a-Al₀.₄₅Mg₀.₂₂Si₀.₂₁Ta₀.₁₂O₁.₆₁₅ / ML-r2SCAN (remark: a learned potential made the glass) / estimated gap with tail states 4.11 eV
a-La₀.₄Si₀.₃₅Al₀.₂₅OxNy (N/(N+O) = 0.21) / ML-r2SCAN (remark: a learned potential made the glass) / estimated gap with tail states 3.30 eV